Estimated by a model fitted to DFT

estimated r2SCAN+rVV10 run on P4/nmm BaHCl(101) on I-42m Cu2HgSiTe4(001) finished: work of separation = 0.58 J/m²